ML estimates for known or invented materials (not simulated directly):

ML-r2SCAN run on Mg4Ir2InNi (P-6m2) finished: interband ε2 (1.25 eV) = 24.6
ML-r2SCAN run on Y3Mg3Ni2Al (P-62m) finished: interband ε2 (1.25 eV) = 26.3
ML-r2SCAN run on Ca2Hf6Si3 (P-62m) finished: interband ε2 (1.25 eV) = 23.8
ML-r2SCAN run on ordered Mg3In0.5Ga1.5 (P21/m) finished: interband ε2 (1.25 eV) = 49.2
ML-r2SCAN run on Ta5Mn4Ru (P4/mmm) finished: interband ε2 (1.25 eV) = 20.1
ML-r2SCAN run on La2YPd2AgIn3 (Amm2) finished: interband ε2 (1.25 eV) = 32.3
ML-r2SCAN run on ScTiZn6 (P-6m2) finished: interband ε2 (1.25 eV) = 29.8
ML-r2SCAN run on Ca2MgCu4Al3 (P-4m2) finished: interband ε2 (1.25 eV) = 20.8